MgTi3Ge2O11 (Cmcm), at 300 K by ML-r2SCAN meta-GGA => median mean free path (MFP) of heat-conducting phonons 38 nm
ZrAg4O4 (No. 82), at 300 K by ML-r2SCAN+rVV10 => median mean free path (MFP) of heat-conducting phonons 3.57 nm
Mg2CaRhO6 (P21/c), at 300 K by ML-r2SCAN meta-GGA => median mean free path (MFP) of heat-conducting phonons 19.0 nm
TaMn2FeTe4O2 (R3), at 300 K by ML-r2SCAN+U => median mean free path (MFP) of heat-conducting phonons 22.6 nm
InSI (Pmmn), at 300 K by ML-r2SCAN+rVV10 => median mean free path (MFP) of heat-conducting phonons 16.3 nm
Nb2Ca4O9 (No. 165), at 300 K by ML-r2SCAN+U => median mean free path (MFP) of heat-conducting phonons 38 nm
CTi4P6O24 (No. 148), at 300 K by ML-r2SCAN+U => median mean free path (MFP) of heat-conducting phonons 6.0 nm
Mn2CaMg3O8 (No. 99), at 300 K by ML-r2SCAN+U => median mean free path (MFP) of heat-conducting phonons 24.6 nm
CaAu2(SeO4)4 (C2/m), at 300 K by ML-r2SCAN meta-GGA => median mean free path (MFP) of heat-conducting phonons 11.6 nm
ScSb (Fm-3m), at 300 K by ML-r2SCAN meta-GGA => median mean free path (MFP) of heat-conducting phonons 58 nm
Zn7BaO8 (No. 156), at 300 K by ML-r2SCAN meta-GGA => median mean free path (MFP) of heat-conducting phonons 26.2 nm
Ca2Al2S5 (Fmmm), at 300 K by ML-r2SCAN meta-GGA => median mean free path (MFP) of heat-conducting phonons 25.0 nm
Sr2BNbO6 (No. 87), at 300 K by ML-r2SCAN meta-GGA => median mean free path (MFP) of heat-conducting phonons 3.23 nm
SnThK2Te4 (No. 10), at 300 K by ML-r2SCAN+rVV10 => median mean free path (MFP) of heat-conducting phonons 13.2 nm
Ba3Bi2S6 (C2/m), at 300 K by ML-r2SCAN+rVV10 => median mean free path (MFP) of heat-conducting phonons 8.3 nm
SnZnZrCa3Na2 (No. 4), at 300 K by ML-r2SCAN meta-GGA => median mean free path (MFP) of heat-conducting phonons 15.9 nm